Output of a DFT surrogate for known or invented materials (not first-principles results):

Al(001) on Ni2Si(101) (Co2Si structure) | ML-r²SCAN+rVV10 (remark: this method failed a lab check) | W_sep: 3.27 J m-2
beryllium indium oxide BeIn2O4 [Fd-3m], (311)-oriented surface, from the bulk band edges | ML-r2SCAN meta-GGA | valence band maximum below the vacuum level: 6.61 eV
ZnSiF6 (zinc hexafluorosilicate) [C2/c], (111)-oriented surface | ML-r²SCAN+rVV10 | valence band maximum below the vacuum level: 9.95 eV
amorphous Hf2Ga2O7 on GaN | ML-r²SCAN with hybrid band edges (remark: a learned potential made the glass; this method failed a lab check) | conduction band offset Ec(insulator) − Ec(semiconductor): 1.36 eV
beryllium gallium lanthanum oxide Be2Ga3LaO8 [R3], (0001)-oriented surface | ML-r2SCAN meta-GGA | E_surf: 1.25 J m-2
potassium tin selenide K2SnSe3 [C2/m] | ML-r2SCAN meta-GGA | valence-band hole effective mass: 2.04 m_e
fcc Al (100) on top of hexagonal MoTe2 (0001) | ML-r²SCAN+rVV10 (remark: this method failed a lab check) | W_sep: 0.45 J m-2
FrNbBr6 [P3] | ML-r²SCAN+rVV10 | electron effective mass: 3.5 m_e
Si0.4375Ge0.53125Sn0.03125/In0.1875Al0.125Ga0.6875P heterojunction grown on Si0.03Ge0.97(001) | ML-HSE06 + spin-orbit coupling (remark: this method failed a lab check) | valence band offset Ev(first layer) − Ev(second layer): 0.63 eV
Ge/Zn0.5625Cd0.4375S0.6875Se0.3125 on GaAs(001) | ML-HSE06 + spin-orbit coupling (remark: this method failed a lab check) | valence band offset Ev(first layer) − Ev(second layer): 1.77 eV
intermetallic Co2MnMg [Fm-3m], Co_Mn–Mn_Co double antisite, charge: 0 | ML-r2SCAN meta-GGA | E_f (close antisite pair): -0.15 eV
tetragonal PbClF (001) on top of cubic AlP (110) | ML-r²SCAN+rVV10 (remark: this method failed a lab check) | W_sep: 0.49 J m-2